Pm-3m HfRu(110) on F-43m GaAs(110) was studied in ML-r²SCAN+rVV10 with HSE06 band edges (remark: this method failed a lab check), where its electron barrier equals 0.39 eV.
Within ML-r²SCAN+rVV10 with HSE06 band edges, a PtGe₂ (010)/SnO₂ (101) Schottky contact (remark: this method failed a lab check) is found to have an electron barrier of -0.10 eV.
Within ML-r²SCAN+rVV10 with HSE06 band edges, P-6m2 MoP(10-11) on F-43m GaP(110) (remark: this method failed a lab check) is found to have an electron barrier of 1.23 eV.
Within ML-r²SCAN+rVV10 with HSE06 band edges, a cubic TaN (100)/BaBr₂ (100) Schottky contact, coincidence cell 2 (remark: this method failed a lab check) is found to have an electron barrier of 0.96 eV.
a NbSb₂ (10-1)/CdZnTe₂ (100) [zincblende (110)] Schottky contact was studied in ML-r²SCAN+rVV10 with HSE06 band edges (remark: this method failed a lab check), where its electron barrier equals 0.98 eV.
Within ML-r²SCAN+rVV10 with HSE06 band edges, a Ru (0001)/ScPO₄ (110) Schottky contact (remark: this method failed a lab check) is found to have an electron barrier of 2.11 eV.
a TaN (10-10) (P-6m2)/K₂PtS₂ (001) Schottky contact was studied in ML-r²SCAN+rVV10 with HSE06 band edges (remark: this method failed a lab check), where its electron barrier equals 2.03 eV.
Within ML-r²SCAN+rVV10 with HSE06 band edges, a tetragonal YSi₂ (101)/KSnAs (10-10) Schottky contact (remark: this method failed a lab check) is found to have an electron barrier of 0.84 eV.
Pnnm CrB4(101) on I4/mmm Ba2ZrS4(001) was studied in ML-r²SCAN+rVV10 with HSE06 band edges (remark: this method failed a lab check), where its electron barrier equals -0.69 eV.
a Ti₂O (0001)/Ga₂AsP (100) [zincblende (110)] Schottky contact was studied in ML-r²SCAN+rVV10 with HSE06 band edges (remark: this method failed a lab check), where its electron barrier equals 0.88 eV.
Within ML-r²SCAN+rVV10 with HSE06 band edges, Fm-3m TiN(100) on Pnma GeS(001) (remark: this method failed a lab check) is found to have an electron barrier of 0.53 eV.
a NbGe₂ (0001)/BP (111)B Schottky contact was studied in ML-r²SCAN+rVV10 with HSE06 band edges (remark: this method failed a lab check), where its electron barrier equals 1.29 eV.
Within ML-r²SCAN+rVV10 with HSE06 band edges, a TiSe (10-10)/BaSi₂O₅ (100) Schottky contact (remark: this method failed a lab check) is found to have an electron barrier of 4.52 eV.
an AuSn (10-11)/InSe (0001) (P6₃/mmc) Schottky contact was studied in ML-r²SCAN+rVV10 with HSE06 band edges (remark: this method failed a lab check), where its electron barrier equals -0.15 eV.
a Pd₄Se (001)/ZnSiAs₂ (110) Schottky contact, coincidence cell 2 was studied in ML-r²SCAN+rVV10 with HSE06 band edges (remark: this method failed a lab check), where its electron barrier equals 1.08 eV.
Within ML-r²SCAN+rVV10 with HSE06 band edges, a ZrH₂ (112)/PdSe₂ (001) Schottky contact (remark: this method failed a lab check) is found to have an electron barrier of 0.36 eV.